Estimates only: a machine-learned model predicted what each named method would give, and no value below is a calculation or measurement. Some random noise has been added.

We consider orthorhombic Si2N2O containing a single P atom replacing N and the Bi-on-O substitution as nearest neighbours, for which the estimated HSE06 binding energy (separated minus paired, all defects neutral) is 0.2 eV.
Estimated HSE06 puts the pair stabilization energy (energy saved by combining two neutral defects into a neutral complex) for fluorite CaF2 containing Si at a site normally held by F and substitutional Sn on the Ca site as nearest neighbours at about 4.6 eV.
Question: For Nb on the W sublattice and H at a site normally held by S on neighbouring sites in WS2 (P63/mmc), what is the defect-pair binding energy (all species neutral, positive for attraction) in estimated HSE06? Answer: about 0.6 eV.
Turning to one P atom in place of a host Te atom immediately neighbouring Se at a site normally held by Te in CdTe (F-43m), the estimated HSE06 pair binding strength (energy by which the neutral pair lies below its separate neutral constituents) amounts to 0.26 eV.
Checked the estimated HSE06 pair binding energy for one Ni atom in an interstitial position and N at an interstitial site side by side in zinc-blende ZnS (remark: all defects neutral) and got 3.32 eV.
When the N interstitial immediately neighbouring a single Na atom replacing Mg in MgO is treated with estimated HSE06, the pair binding energy (neutral charge states, negative if unbound) is 1.03 eV.
For a system consisting of the Nb-on-Al substitution directly beside substitutional Se on the O site in θ-Al2O3 (remark: all defects neutral), the estimated HSE06 pairwise binding energy is -0.4 eV.
Here the neutral complex binding energy for one Fe atom in an interstitial position and Pt at an interstitial site in adjacent positions in the HfSiO4 (I41/amd) lattice is given by estimated HSE06 as 1.25 eV.
